Machine-learning estimates, not calculations

monoclinic HfO2 (space group P21/c), complex of tungsten on the hafnium site and tungsten in place of one hafnium atom by surrogate HSE06 (remark: shallow levels aren't counted) -> transition level above valence band (-1/-2) 5.05 eV
monoclinic ZrO2, C on Zr's site next to Nb on Zr's site by ML-estimated HSE06 (remark: shallow levels aren't counted) -> thermodynamic -1/-2 level above the valence band 4.24 eV
wurtzite AlN, lanthanum in place of one aluminum atom next to niobium at an aluminum site by ML-predicted HSE06 (remark: shallow levels aren't counted) -> transition level above valence band (+1/0) 3.83 eV
α-Al2O3, complex of a Li atom occupying an Al site and Si on the Al site by ML-HSE06 (remark: shallow levels aren't counted) -> thermodynamic -1/-3 level above the valence band 7.77 eV